Calculated results with some random noise added

When Co on interstitial sites carrying total charge +3 in β-Ga2O3 is calculated with approximate HSE06 (remark: r2SCAN's barrier changed by -0.31 eV from the smaller supercell to the larger, so it may not be converged in the cell's size; At the highest saddle the closed shell isn't the lowest electronic state; If the spin changes on the way, to 4 unpaired electrons, the barrier in r2SCAN in the smaller cell could be as low as 1.05 eV; In r2SCAN, in the smaller cell, this record's own spin lies at only 0.96 eV at the highest saddle of the path with 4 unpaired electrons; If the spin changes on the way, to 2 unpaired electrons, the barrier in r2SCAN could be as low as 0.83 eV; If the spin changes on the way, to 2 unpaired electrons, the barrier in HSE06 could be as low as 0.78 eV; In r2SCAN, in the smaller cell, this record's own spin lies at only 0.80 eV at the highest saddle of the path with 2 unpaired electrons), the rate-limiting migration barrier (along [0 1 0]) is 2.04 eV.
We ran approximate r2SCAN on O atom at an interstitial site, q = -2 in bulk hexagonal BN and found that its rate-limiting migration barrier (within the (0 0 1) plane) is 0.23 eV.
When Al_int carrying total charge +3 in polar orthorhombic HfO2 is calculated with approximate r2SCAN (remark: 1 of the search's elastic bands or relaxations gave no result, which could hide a lower path), the energy barrier for diffusion (excluding formation) (along [0 0 1]) is 2.29 eV.
We ran approximate r2SCAN on Ti(B) diffusing via V(B) in the -2 charge state in zinc-blende BAs (remark: In r2SCAN, at the lowest form, the triplet lies only +0.22 eV from the closed shell before it relaxes, and it has a path only in the smaller cell) and found that its diffusion barrier (in all three dimensions) is 3.26 eV.